K5AgTe11 [P2/m] was studied in ML-HSEsol, where its static dielectric constant ε0 equals 16.

Within ML-DFT (r2SCAN), Zr3Ru5B2 [P4/mbm] is found to have a ΔEf of -0.7 eV per atom.

Within ML-hybrid DFT (HSE06), BiZnVO5 (1 0 -2) [P21/c] (from the bulk band edges) is found to have a valence band maximum below the vacuum level of 7.8 eV.

Ag3Co2Sn3 [C2/m] was studied in ML-DFT (r2SCAN), where its compression modulus equals 91 GPa.

SrPd4Cu5Si4 [I4/mcm] was studied in ML-DFT (r2SCAN), where its ρ(300 K) equals 24 μΩ·cm.

non-crystalline Zn13.3Si13.3K6.7W5.9O60.9 was studied in ML-DFT (r2SCAN) (remark: a learned potential made the glass), where its static relative permittivity equals 8.

Within ML-r²SCAN+rVV10, stannite-type Cu2CdGeTe4 is found to have an elastic shear modulus of 22 GPa.

Within ML-r²SCAN+rVV10, ordered CdTe0.25S0.75 (1 2 2) [Pmm2] is found to have a specific surface energy of 0.5 J/m^2.